Estimated by a model fitted to DFT

* Ge2As2Te5(0001) grown on ZnTe(111)A: surrogate r2SCAN+rVV10 work of separation 0.3 J/m²
* LaCuO3(01-12) grown on Cd(10-10): surrogate r2SCAN+rVV10 work of separation 2.6 J/m²